Surrogate-model predictions

{"formula": "Nb₂₁S₈(100) [I4/m]/InBi(001) [P4/nmm]", "xc": "ML-predicted r²SCAN+rVV10", "ideal work of separation (W_sep) [J m-2]": 1.56}
{"formula": "Sn(110) [I4₁/amd]/Ta₅Si₃(110) [I4/mcm]", "xc": "ML-predicted r²SCAN+rVV10", "ideal work of separation (W_sep) [J m-2]": 2.92}
{"formula": "I4/mmm Mn2Au(001) on R-3m PtCoO2(0001)", "xc": "ML-predicted r²SCAN+rVV10", "ideal work of separation (W_sep) [J m-2]": 5.43}
{"formula": "Be(0001) [P6₃/mmc]/YCo₅(0001) [P6/mmm]", "xc": "ML-predicted r²SCAN+rVV10", "ideal work of separation (W_sep) [J m-2]": 4.24}